Machine-learning estimates, not calculations

- α-Al2O3, nearest-neighbor pair of a Cu interstitial and La on the Al site: ML-HSE06 binding energy (positive if they attract) (La_Al(0) + Cu_i(+2) → La_Al–Cu_i(+2)) 0.35 eV
- monoclinic HfO2, lithium substituting for hafnium paired with a strontium atom occupying a hafnium site: ML-predicted HSE06 binding energy (positive if they attract) (Li_Hf(-1) + Sr_Hf(0) → Li_Hf–Sr_Hf(-1)) 1.85 eV
- wurtzite GaN (space group P63mc), nearest-neighbor pair of a Ni_i interstitial and a Ge atom occupying a Ga site: surrogate HSE06 binding energy (positive if they attract) (between neutral defects) 0.04 eV
- zinc-blende InP, complex of one Zr atom in place of a host In atom and substitutional Sn on the In site at nearest-neighbour separation: ML-estimated HSE06 stabilization energy of the pair in Sn_In(+1) + Zr_In(+1) → Sn_In–Zr_In(+2) -0.28 eV
- wurtzite ZnO (space group P63mc), complex of a C atom occupying a Zn site and Li in place of one Zn atom: ML-estimated HSE06 neutral-state association energy 3.23 eV
- baddeleyite (ZrO2), nearest-neighbor pair of a lithium atom occupying a zirconium site and a germanium atom occupying a zirconium site: estimated HSE06 pair binding energy for a Fermi level at the conduction band's bottom -0.63 eV
- β-Si3N4, nitrogen vacancy paired with a beryllium interstitial: estimated HSE06 binding energy of the complex formed via v_N(-1) + Be_i(0) → v_N–Be_i(-1) 2.71 eV
- rock-salt MgO, Y_Mg-V_Mg complex: ML-HSE06 binding energy for Y_Mg(+1) + v_Mg(-2) → Y_Mg–v_Mg(-1) 1.12 eV
- β-Ga2O3, Ag on the Ga sublattice immediately neighbouring Li at a site normally held by Ga: ML-HSE06 Fermi-level-dependent binding energy at mid-gap -0.19 eV
- wurtzite AlN, complex of an O_N substitution and interstitial lithium: ML-HSE06 charge-conserving binding energy for O_N(-1) + Li_i(+1) → O_N–Li_i(0) 1.38 eV
- silicon, nearest-neighbour configuration of Co at an interstitial site and the H interstitial: ML-estimated HSE06 energy released by the reaction Co_i(+1) + H_i(-1) → Co_i–H_i(0) 1.27 eV
- 4H-SiC, Ti on the Si site next to an extra, interstitial Cr atom: ML-predicted HSE06 binding energy (positive if they attract) (Ti_Si(0) + Cr_i(0) → Ti_Si–Cr_i(0)) 1.13 eV